Approximate values from a learned model for known or invented materials (not first-principles results):

compound & symmetry & case & functional & remark & result \\
\hline
CaNbO2N & Pmc21 & - & ML-DFT-r2SCAN & - & predicted band gap 2.0 eV \\
SiO$_{2}$–Al$_{2}$O$_{3}$ glass (70.1 mol% SiO$_{2}$, 29.9 mol% Al$_{2}$O$_{3}$) & - & - & ML-r²SCAN+rVV10 & a learned potential made the glass & density 2.5 g/cm³ \\
In$_{0.8125}$Ga$_{0.1875}$As$_{0.5}$P$_{0.5}$/Al$_{0.25}$Ga$_{0.75}$As grown on AlP(001) & - & - & ML-HSE06 with spin–orbit coupling & this method failed a lab check & electron barrier from the first layer into the second 0.5 eV \\
Ag$_{8}$TcGe$_{7}$Si$_{8}$Sb$_{24}$ & Cm, No. 8 & - & ML-DFT-r2SCAN & - & shear modulus 25 GPa \\
Pd$_{2}$Li$_{5}$Zr & P$\bar{4}$m2, No. 115 & - & ML-DFT-r2SCAN & - & shear modulus 19 GPa \\
Cr(110) on SrO(001) (rock salt structure) & - & - & ML-r²SCAN+rVV10 with HSE06 band edges & - & electron barrier 1.6 eV \\
Ni$_{3}$Ca gate electrode on amorphous Al$_{2}$O$_{3}$, with 2 O/nm² at the interface & - & - & ML-DFT-r2SCAN & a learned potential made the glass & unrelaxed work of separation 2.4 J/m² \\
VPtGa & P63/mmc & (0001) surface & ML-DFT-r2SCAN & - & adsorption energy of H by r2SCAN -0.1 eV \\
crystalline PdRe on amorphous HfO2 with 2 O/nm² between them & - & - & ML-DFT-r2SCAN & a learned potential made the glass; this method failed a lab check & effective work function 4.8 eV \\
AlN (10$\bar{1}$0)/Cu$_{2}$Sb interface & - & - & ML-r²SCAN with HSE06 band edges & this method failed a lab check & electron barrier 2.8 eV \\
antimony in copper at 800 K & - & - & ML-DFT-r2SCAN & - & free energy of segregation to grain boundaries -0.7 eV \\
GaN (000$\bar{1}$)/TaTe$_{2}$ interface & - & - & ML-DFT-r2SCAN & - & interface energy 1.2 J/m² \\
cadmium metastannate & R$\bar{3}$, No. 148 & (0001) surface plane, from the bulk band edges & ML-DFT-HSE06 & - & ionization energy 7.2 eV \\
NbBO$_{4}$ (110) (I4$_{1}$/amd) on a CdS (110) (F$\bar{4}$3m) substrate & - & - & ML-r²SCAN+rVV10 with HSE06 band edges & - & valence offset (film less substrate) -2.3 eV \\
strontium scandate & Fd$\bar{3}$m, No. 227 & (311) surface plane, from the bulk band edges & ML-DFT-HSE06 & - & ionization energy 5.4 eV \\
Co$_{2}$Sr$_{3}$Te$_{4}$Br$_{2}$ & C2/c, No. 15 & - & ML-r²SCAN+U and HSE06 & - & static dielectric constant 11 \\
Ga$_{8}$Ge$_{16}$Se$_{44}$S$_{32}$ glass (at.%) & - & - & an ML model of a learned potential & - & density 3.5 g/cm³ \\
Sr10Al2ClF25 & Fd-3m & - & ML-DFT-r2SCAN & - & predicted band gap 7.0 eV \\
Zn$_{2}$GeSiSb$_{4}$ & I$\bar{4}$, No. 82 & Zn$_{i}$ diffusion, ion charge: 2, path: the easiest & ML-r²SCAN on a learned potential's paths & - & migration barrier 0.5 eV \\
Ba2CaPtSb & P4/mmm & - & ML-DFT-r2SCAN & - & plasma frequency 2.8 eV \\
VAu2 on 4H-SiC(000-1) & - & - & ML-r²SCAN with HSE06 band edges & this method failed a lab check & electron barrier 1.2 eV \\
Cd$_{4}$SiTe$_{6}$ & Cc, No. 9 & (100) surface plane, from the bulk band edges & ML-DFT-HSE06 & - & ionization energy 5.5 eV \\
Fe$_{12}$KGe$_{6}$ & P$\bar{3}$1m, No. 162 & - & ML-DFT-r2SCAN & - & formation energy 0.0 eV per atom \\
Sb$_{36}$Te$_{64}$ glass (at.%) & - & - & ML-r²SCAN+D3 & a learned potential made the glass & formation energy 0.0 eV/atom \\